Rough figures, taken from calculations and perturbed at random.

Entry for arsenic-vacancy-assisted migration of arsenic-site phosphorus in zinc-blende BAs (q = +1) (remark: r2SCAN's barrier changed by +0.53 eV from the smaller supercell to the larger, so it may not be converged in the cell's size; The final single points moved r2SCAN's barrier by -0.16 eV, so it depends on the k-points, or on which electronic state a run finds; In r2SCAN the search met a form with two or more host atoms on other elements' sites, 4.3 eV under the path's top; In r2SCAN a state with 2 unpaired electrons is lower at the lowest form or the saddle, and no path was calculated in it): approximate DFT-r2SCAN E_mig for 3D diffusion = about 5.88 eV.
We report the approximate DFT-r2SCAN E_mig for 3D diffusion for diffusion of interstitial manganese in tetragonal SrTiO3 (q = +2, unpaired electrons: 3) (remark: If the spin changes on the way, to 5 unpaired electrons, the barrier in r2SCAN in the smaller cell could be as low as 1.53 eV) as 2.0 eV.
The table lists the approximate DFT-r2SCAN migration barrier in the (0 0 1) plane for F migration by the interstitial mechanism in La2O3 (P-3m1, hexagonal, charge -1) as 1.03 eV.
Method: approximate DFT-r2SCAN; property: migration barrier in the (0 0 1) plane; structure: La migration by the vacancy mechanism in GaN (P63mc, wurtzite, on Ga's site, paired with a vacancy of Ga, charge -3); value: 3.02 eV.
Next is C migration by the vacancy mechanism in La2O3 (P-3m1, hexagonal, on O's site, paired with a vacancy of O, charge 0), where approximate DFT-r2SCAN puts the migration barrier in the (0 0 1) plane at about 0.6 eV.
The approximate DFT-HSE06 E_mig for 3D diffusion for diffusion of interstitial germanium in wurtzite BeO (q = +4) (remark: In r2SCAN another form that isn't compact lies up to 0.2 eV below the one that the barrier counts from) is about 2.96 eV.
In this work, the E_mig for 3D diffusion for Li migration by the interstitial mechanism in MgO (Fm-3m, rock-salt, charge +1) at the approximate DFT-HSE06 level is about 1.20 eV.
When diffusion of interstitial carbon in bcc Nb is treated with approximate DFT-r2SCAN, the E_mig for 3D diffusion is 1.3 eV.
The E_mig for 3D diffusion for O migration by the interstitial mechanism in ZnS (F-43m, zinc-blende, charge 0), according to approximate DFT-HSE06, is 1.8 eV.
Turning to diffusion of interstitial tantalum in zinc-blende BN (q = +2, unpaired electrons: 1), the approximate DFT-r2SCAN E_mig for 3D diffusion amounts to about 2.6 eV.
The E_mig for 3D diffusion for diffusion of interstitial hafnium in garnet Y3Al5O12 (q = +4) (remark: r2SCAN's barrier changed by -0.31 eV from the smaller supercell to the larger, so it may not be converged in the cell's size; In r2SCAN a form with the displaced host atom further from the guest, or the host further rearranged, lies up to 0.2 eV below the lowest compact form), according to approximate DFT-r2SCAN, is about 1.75 eV.
With the approximate DFT-r2SCAN functional, the migration barrier in the (0 0 1) plane for diffusion of interstitial arsenic in wurtzite ZnO (q = +3) (remark: In r2SCAN a form with the displaced host atom further from the guest, or the host further rearranged, lies up to 0.4 eV below the lowest compact form) works out to 1.1 eV.
Question: For Ta migration by the interstitial mechanism in GaP (F-43m, zinc-blende, charge 0, unpaired electrons: 1) (remark: The search reached its limit of time before it had tried every likely hop, so a lower path is likelier than usual; If the spin changes on the way, to 3 unpaired electrons, the barrier in r2SCAN could be as low as 1.66 eV; If the spin changes on the way, to 3 unpaired electrons, the barrier in HSE06 could be as low as 1.70 eV), what is the E_mig for 3D diffusion in approximate DFT-r2SCAN? Answer: 2.1 eV.
